Predictions of a model fitted to DFT (not simulated directly)

| Formula | Space group | Theory | Mean atomic volume [Å³/atom] |
|---|---|---|---|
| AgMg15Np8O32 | Cm | ML-r2SCAN meta-GGA | 12.4 |
| Cs2CeO3 (cesium cerium oxide) | C2/m | ML-r2SCAN meta-GGA | 21.7 |
| Ba2PaPuO6 (barium protactinium plutonium oxide) | I4/m | ML-r²SCAN+U | 17.5 |
| Hf5ZrCu6 intermetallic | Cmmm | ML-r2SCAN meta-GGA | 16.9 |
| Zr12Co3As16S8 | C2/m | ML-r2SCAN meta-GGA | 19.3 |
| CoNi2AlSi (cobalt nickel aluminum silicide) | R-3m | ML-r2SCAN meta-GGA | 11.3 |
| Zr2Co3CuO10 (zirconium cobalt copper oxide) | C2/c | ML-r²SCAN+U | 10.4 |
| CuV2Te4 | Fd-3m | ML-r²SCAN+rVV10 | 24.6 |
| Cu6ZnSb (copper zinc antimonide) | P-6m2 | ML-r2SCAN meta-GGA | 13.1 |
| gold(III) fluoride (AuF3) | P3_221 | ML-r2SCAN meta-GGA | 15.0 |
| CaPt2Sr2 intermetallic | Im-3m | ML-r2SCAN meta-GGA | 27.9 |
| YCr4Pb5 intermetallic | Pbcm | ML-r2SCAN meta-GGA | 23.3 |